Surrogate-model predictions for real and hypothetical materials (not calculations):

orthorhombic Ba4Ti3O10 (space group Fmm2, No. 42), (010) slab by ML-r²SCAN -> ionization energy 3.20 eV
a-Y2O3-HfO2-SiO2 (38.2 mol% HfO2 and 14.7 mol% SiO2, balance Y2O3) by ML-r2SCAN+rVV10 (remark: a learned potential made the glass) -> elastic modulus (E) 118 GPa
tetragonal gadolinium tantalate (GdTaO4) (space group I41/amd, No. 141) by ML-r²SCAN -> average linear thermal expansion coefficient at 300 K 2.9 ppm/°C
monoclinic Hf3H14C9O7 (space group P21, No. 4), evaluated at temperature T = 300 K by ML-r2SCAN+rVV10 -> phonon thermal conductivity of the isotopically pure crystal 1.52 W/mK
rhombohedral Mg3Zr4C7 (space group R3m, No. 160) by ML-r²SCAN -> incompressibility 155 GPa
MgO(100)/Li3As(0001) stack by ML-r2SCAN+rVV10 (remark: this method failed a lab check) -> work of separation W_sep 0.68 J m⁻²
orthorhombic LaRhS3 (space group Pnma, No. 62), neutral missing S atom (V_S), S-rich conditions by ML-r²SCAN -> formation enthalpy 2.32 eV
amorphous Fe65P16W7Ta12 by ML-r²SCAN (remark: a learned potential made the glass) -> gravimetric density 9.89 g/cc